Estimates, from a fitted model

compound | ML-estimated highest optical phonon frequency [wavenumbers]
Ga5Sn3 180
LiGaF4 650
Ba3PbTa2O9 810
Sr2CoSbO6 [I4/m] 740
ErTiO3 640
Na2Ti3Si4 440
Ce2.55Ga0.45Te4 170
Cs3CrO8 960
EuC2S2O2 1600
Sm2MgMnO6 680
NiO3Tb 590
Ni3Te4 230
Cu5Br12O18F10 860
ZnBi2Se4 190
ZnS0.55O0.45 500
Mn2FeH6 1800